Q: What does ML-RPBE give for monoclinic HgZnSi₂P₄(010) surface (Pc)?
A: The ΔE_N (RPBE) is 0.52 eV.

Q: What does ML-r2SCAN meta-GGA give for orthorhombic BaIr₂Al₂(011) surface (Immm)?
A: The adsorption energy of OH calculated with the r²SCAN functional is -1.54 eV.

Task: estimate the ML-r2SCAN meta-GGA result for hexagonal disodium peroxide(101̄0) surface (P6₃/mmc).
Answer: E_ads(H) from r2SCAN -0.43 eV

Task: estimate the ML-RPBE result for tetragonal Li₃Ir₃Ag₂(112) surface (P4̄m2).
Answer: ΔE_ads(HCOO) at the RPBE level -2.26 eV

Task: estimate the ML-RPBE result for the (001) surface of V3MnRu2 (P4/mmm).
Answer: ΔE_H (RPBE) -0.56 eV

Task: estimate the ML-RPBE result for tetragonal Pt₄Ge₅(103) surface (I4/mmm).
Answer: ΔE_N (RPBE) 1.06 eV

Task: estimate the ML model of the study of adsorption in HSE06 (starting from r2SCAN's structures) result for tetragonal BaZn₄(110) surface (I4/mmm).
Answer: HSE06 adsorption energy of OH -1.04 eV

Q: What does an ML model of the study of adsorption in HSE06+D4 (starting from r2SCAN's structures) give for rhombohedral LaAg₇Al₆O₁₄(0001) surface (R3̄)?
A: The ΔE_ads(OH) at the HSE06-D4 level is 1.22 eV.